# Estimates from a network trained on simulations for known or invented materials

Calculations on trigonal Li2Nb10Ni3O23 (space group No. 156) with ML-r²SCAN yield a predicted energy band gap of 0.12 eV.
Calculations on orthorhombic PO (space group No. 64) with ML-r²SCAN+rVV10 yield a predicted energy band gap of 0.67 eV.
Calculations on triclinic K2(C6HO4Br2)2(C6H2O4Br2)·6H2O (space group No. 2) with ML-r²SCAN+rVV10 yield an electron effective mass m* of 4.8 mₑ.
Calculations on orthorhombic Hf2Au8Al (space group No. 71) with ML-r²SCAN yield a heat of formation of -0.41 eV atom⁻¹.
With ML-r²SCAN+rVV10 with HSE06 band edges, we obtain for Pnma Nb2C(011) on P3121 BaZnO2(10-10) (remark: this method failed a lab check) a ΦBn of 0.66 eV.
Calculations on ruthenium diboride-type OsB2 (110) with an Ir (111) overlayer with ML-r²SCAN+rVV10 (remark: this method failed a lab check) yield a work of separation W_sep of 4.43 J m-2.
Calculations on the AgTaO3/CaHfO3 heterojunction, coherently strained to (001)-oriented BiScO3 with an ML model of a dielectric-dependent hybrid + SOC (remark: this method failed a lab check) yield a barrier height for holes going from AgTaO3 to CaHfO3 of 1.01 eV.
With ML-r²SCAN on a learned potential's paths, we obtain for indium vacancy hopping in hexagonal Cr2InAs (space group No. 194) (path: the easiest) a migration energy of 0.73 eV.
Calculations on bilayer SiF with ML-r²SCAN+rVV10 (remark: this method failed a lab check) yield an ideal work of separation of 0.198 J m-2.
Calculations on orthorhombic C6H2Br2N2O (space group No. 19) with ML-r²SCAN+rVV10 yield a bulk elastic modulus of 12.6 GPa.
With ML-r²SCAN, we obtain for amorphous Si0.53Y0.22Ti0.17La0.08O1.85 (remark: a learned potential made the glass) a predicted bandgap energy with band tails included of 3.42 eV.
Calculations on the Ga0.75In0.25As/In0.125Al0.3125Ga0.5625As heterojunction, coherently strained to (001)-oriented AlAs0.8125Sb0.1875 with ML-HSE06 + SOC (remark: this method failed a lab check) yield a barrier height for electrons going from In0.25Ga0.75As to In0.125Al0.3125Ga0.5625As of 0.40 eV.